# Output of a DFT surrogate for possibly hypothetical materials (not calculations)

We ran ML-r2SCAN meta-GGA on melt-quenched amorphous Te₇₂Sb₁₈Ga₁₀ (remark: a learned potential made the glass) and found that its DC dielectric constant is 36.0.
When melt-quenched amorphous Ta₂O₅–ZrO₂ (46 mol% Ta₂O₅, 54 mol% ZrO₂) is calculated with ML-r2SCAN meta-GGA (remark: a learned potential made the glass), the DC dielectric constant is 20.4.
When melt-quenched amorphous Bi₀.₇₇Zr₀.₁₃Sr₀.₁O₀.₆₄N₀.₅₉ is calculated with ML-r2SCAN meta-GGA (remark: a learned potential made the glass), the DC dielectric constant is 26.1.
When melt-quenched amorphous Si₀.₅₅Zr₀.₂₅B₀.₂O₁.₄₈N₀.₂₈ is calculated with ML-r2SCAN meta-GGA (remark: a learned potential made the glass), the DC dielectric constant is 7.44.
We ran ML-r2SCAN meta-GGA on amorphous Y56Hf44 oxide (remark: a learned potential made the glass) and found that its DC dielectric constant is 19.1.
We ran ML-r2SCAN meta-GGA on melt-quenched amorphous La₂O₃–WO₃ (41.8 mol% La₂O₃, 58.2 mol% WO₃) (remark: a learned potential made the glass) and found that its DC dielectric constant is 17.4.
When melt-quenched amorphous H₄₂B₃₆Al₂₂ (2.069 g/cc) is calculated with ML-r2SCAN meta-GGA (remark: a learned potential made the glass), the DC dielectric constant is 11.6.
When melt-quenched amorphous SiO₂-Al₂O₃-La₂O₃ (molar ratio 95.8:2.6:1.6) is calculated with ML-r2SCAN meta-GGA (remark: a learned potential made the glass), the DC dielectric constant is 4.29.